Rough figures, taken from calculations and perturbed at random

formula; symmetry; case; functional; remark; result
zinc-blende GaAs; F-43m; As on Ga's site next to Te on As's site; approximate HSE06 hybrid DFT; -; E_b (neutral defects, > 0 is attractive) 0.21 eV
α-alumina; R-3c, #167; C-Hf pair (C_{Al}–Hf_{Al}); approximate HSE06 hybrid DFT; C_Al–Hf_Al(0) has rearranged away from the named sites; (2+/0) level relative to the valence band maximum 4.43 eV
wurtzite ZnO; P63mc; F on O's site next to S on O's site; approximate HSE06 hybrid DFT; -; E_b (neutral defects, > 0 is attractive) -0.34 eV
GaN; P63mc; Sn migration by the vacancy mechanism, wurtzite, on Ga's site, paired with a vacancy of Ga, charge -2; approximate HSE06 hybrid DFT; -; migration energy in the (0 0 1) plane 2.3 eV
β-silicon nitride; P6_3/m, #176; B-vacancy pair (B_{Si}–Va_{N}); approximate HSE06 hybrid DFT; "B_Si–v_N(-2) has rearranged away from the named sites; B_Si–v_N(-4) can rearrange into a lower defect; the host may rearrange around B_Si–v_N(-4); B_Si–v_N(-4) may not be converged"; (2-/4-) level relative to the valence band maximum 5.88 eV
monoclinic hafnium oxide; P2_1/c, #14; Ti-Li pair (Ti_{Hf}–Li_{i}); approximate HSE06 hybrid DFT; -; (+/0) level relative to the valence band maximum 3.8 eV
4H-silicon carbide; -; Ga-P pair (Ga_{Si}–P_{C}); approximate HSE06 hybrid DFT; -; E_b ((Ga_{Si}–P_{C})[0] formed from Ga_{Si}[-] + P_{C}[+], > 0 is attractive) 0.14 eV
zircon-type hafnium silicate; -; Y-vacancy pair (Y_{Hf}–Va_{O}); approximate HSE06 hybrid DFT; -; E_b ((Y_{Hf}–Va_{O})[3-] formed from Y_{Hf}[-] + Va_{O}[2-], > 0 is attractive) -1.19 eV
wurtzite AlN; P63mc; Sc on Al's site next to Zr on Al's site; approximate HSE06 hybrid DFT; -; E_b (Fermi energy at the valence band edge, > 0 is attractive) 0.14 eV
ordered Hf0.5Zr0.5O2; Pc, #7; La-Si pair (La_{Hf}–Si_{Hf}), alloy with ordered site occupancy; approximate HSE06 hybrid DFT; "La_Hf–Si_Hf(-1) can rearrange into a lower defect; some electrons of La_Hf–Si_Hf(-3) may be the host's own"; (-/3-) level's depth below the conduction band minimum 0.31 eV
InGaZnO4; P2/m; Hf on In's site next to interstitial F, an ordered alloy; approximate HSE06 hybrid DFT; "Hf_In–F_i(+2) can rearrange into a lower defect; the host may rearrange around Hf_In–F_i(+1); Hf_In–F_i can rearrange into a lower defect"; (2+/+) level relative to the valence band maximum 0.31 eV
rhombohedral lanthanum aluminate; -; Ca-Hf pair (Ca_{La}–Hf_{Al}); approximate HSE06 hybrid DFT; -; (+/0) level's depth below the conduction band minimum 5.48 eV
quartz (silica); P3_221, #154; Hf-H pair (Hf_{Si}–H_{i}); approximate HSE06 hybrid DFT; -; (+/-) level relative to the valence band maximum 4.84 eV
Pt (platinum); Fm-3m, #225; Au–vacancy pair moving on the Pt sublattice, fcc; approximate r2SCAN meta-GGA; -; energy barrier for three-dimensional migration 1.39 eV
beta-gallium oxide; C2/m, #12; Hf-N pair (Hf_{Ga}–N_{O}); approximate HSE06 hybrid DFT; -; (3+/2+) level relative to the valence band maximum 1.04 eV
wurtzite beryllium oxide; -; Li-Li pair (Li_{Be}–Li_{Be}); approximate HSE06 hybrid DFT; -; (0/-) level relative to the valence band maximum 0.57 eV